Machine-learning estimates, not calculations

At the ML-predicted HSE06 level, Lu on Hf's site next to Si on Hf's site in HfO2 [Pca21] (remark: shallow levels aren't counted) shows an E_c − ε(+/2+) of 5.66 eV.
At the ML-HSE06 level, N on O's site next to interstitial Cr in monoclinic ZrO2 [P21/c] (remark: shallow levels aren't counted) shows an E_c − ε(−/0) of 0.98 eV.
At the ML-estimated HSE06 level, a substitutional Li impurity neighboring a substitutional Si impurity in Ge-I (remark: shallow levels aren't counted) shows an E_c − ε(−/0) of 0.74 eV.
At the estimated HSE06 level, a Sn-for-C substitution neighboring interstitial H in 4H-SiC (remark: shallow levels aren't counted) shows an E_c − ε(+/2+) of 3.09 eV.
At the ML-predicted HSE06 level, Ga on O's site next to interstitial O in hexagonal La2O3 [P-3m1] (remark: shallow levels aren't counted) shows an E_c − ε(4−/3−) of 0.61 eV.
According to ML-estimated HSE06, a Be-for-Al substitution neighboring a C-for-Al substitution in alpha-Al2O3 (remark: shallow levels aren't counted) has an E_c − ε(6−/5−) of 0.29 eV.
According to ML-HSE06, a Cd-for-Ga substitution neighboring a Mo-for-Ga substitution in zinc-blende GaP (remark: shallow levels aren't counted) has an E_c − ε(−/0) of 0.76 eV.
At the ML-HSE06 level, an As-for-O substitution neighboring a Hf-for-Ga substitution in monoclinic Ga2O3 (remark: shallow levels aren't counted) shows an E_c − ε(2+/4+) of 2.88 eV.
According to ML-predicted HSE06, a Be-for-Cd substitution neighboring interstitial Cl in zinc-blende CdTe [F-43m, cubic] (remark: shallow levels aren't counted) has an E_c − ε(−/+) of 0.89 eV.
At the surrogate HSE06 level, Cl on O's site next to Hf on Ti's site in rutile TiO2 [P42/mnm] (remark: shallow levels aren't counted) shows an E_c − ε(+/3+) of 2.94 eV.
According to ML-estimated HSE06, a substitutional Be impurity neighboring a substitutional Ti impurity in Si-I (remark: shallow levels aren't counted) has an E_c − ε(2−/−) of 0.67 eV.
At the estimated HSE06 level, Cl on As's site next to Mg on Ga's site in zinc-blende GaAs [F-43m] (remark: shallow levels aren't counted) shows an E_c − ε(−/+) of 0.12 eV.
At the ML-HSE06 level, a Ti-for-Mg substitution neighboring a Zr-for-Mg substitution in rock-salt MgO (remark: shallow levels aren't counted) shows an E_c − ε(−/0) of 0.07 eV.
According to ML-estimated HSE06, a Cl-for-N substitution neighboring a Li-for-B substitution in h-BN [P6_3/mmc, hexagonal] (remark: shallow levels aren't counted) has an E_c − ε(+/2+) of 5.13 eV.
According to estimated HSE06, a B-for-Ga substitution neighboring a N-for-O substitution in InGaZnO4 [P2/m, monoclinic] (an ordered alloy) (remark: shallow levels aren't counted) has an E_c − ε(4+/5+) of 2.5 eV.
At the surrogate HSE06 level, a S-for-N substitution neighboring a Sn-for-Al substitution in wurtzite AlN (remark: shallow levels aren't counted) shows an E_c − ε(0/2+) of 2.04 eV.
At the ML-predicted HSE06 level, an As-for-Si substitution neighboring interstitial O in beta-Si3N4 [P6_3/m, hexagonal] (remark: shallow levels aren't counted) shows an E_c − ε(−/0) of 4.25 eV.
According to ML-predicted HSE06, a substitutional S impurity neighboring interstitial N in C [Fd-3m, cubic] (remark: shallow levels aren't counted) has an E_c − ε(−/0) of 0.68 eV.
According to ML-estimated HSE06, interstitial Cu next to interstitial F in zinc-blende ZnS [F-43m] (remark: shallow levels aren't counted) has a donor ionization energy (0/+) of 2.68 eV.
According to surrogate HSE06, a Hf-for-B substitution neighboring a Te-for-As substitution in cubic BAs (remark: shallow levels aren't counted) has a donor ionization energy (0/+) of 0.2 eV.
According to ML-predicted HSE06, a Mg-for-Al substitution neighboring interstitial C in zinc-blende AlAs [F-43m, cubic] (remark: shallow levels aren't counted) has an E_c − ε(−/0) of 1.23 eV.
According to ML-predicted HSE06, an aluminum–lanthanum divacancy in rhombohedral LaAlO3 [R-3c, rhombohedral] (remark: shallow levels aren't counted) has an E_c − ε(−/0) of 4.65 eV.